Estimates for ideal, clean interfaces

Crystal & Method & Remark & Ideal work of separation [J/m²] \\
\hline
I4/mcm TiSb2(110) on P6/mmm HfB2(10-11) & ML-r2SCAN+rVV10 & - & 2.39 \\
Y$_{5}$Si$_{3}$(10$\bar{1}$0) [P6$_{3}$/mcm] with a Pt(111) [Fm$\bar{3}$m] overlayer & ML-r2SCAN+rVV10 & - & 4.63 \\
P21/c PrCuS2(001) on R-3 SbI3(0001) & ML-r2SCAN+rVV10 & - & 0.3 \\
AgAlS$_{2}$(101) [I$\bar{4}$2d] with a Li$_{2}$S(110) [Fm$\bar{3}$m] overlayer & ML-r2SCAN+rVV10 & - & 0.59 \\
Ta$_{2}$N(11$\bar{2}$$\bar{1}$) [P$\bar{3}$1m] with a TiSe(10$\bar{1}$0) [P6$_{3}$/mmc] overlayer & ML-r2SCAN+rVV10 & - & 2.23 \\
Zr(0001) in contact with scheelite-type HfGeO$_{4}$(001) & ML-r2SCAN+rVV10 & this method failed a lab check: a work of adhesion's change between two substrates & 3.86 \\
Ni$_{2}$Ge(100) [Pnma] with a Li(100) [Im$\bar{3}$m] overlayer & ML-r2SCAN+rVV10 & - & 2.23 \\
SrCaSn(001) [Pnma] with a B$_{6}$O(01$\bar{1}$2) [R$\bar{3}$m] overlayer & ML-r2SCAN+rVV10 & - & 1.68 \\
Sr(001) in contact with CrB-type NbB(010) & ML-r2SCAN+rVV10 & this method has passed no lab check, and failed one on pairs that react & 1.55 \\
FeGa$_{3}$(111) [P4$_{2}$/mnm] with a Ti(0001) [P6$_{3}$/mmc] overlayer & ML-r2SCAN+rVV10 & this method failed a lab check: work of separation & 3.77 \\
Pm-3m Sr3BiN(100) on R-3m B6O(01-12) & ML-r2SCAN+rVV10 & - & 1.92 \\
P63/mmc Be(10-10) on Immm Sr2PdO3(001) & ML-r2SCAN+rVV10 & this method failed a lab check: work of separation & 1.91 \\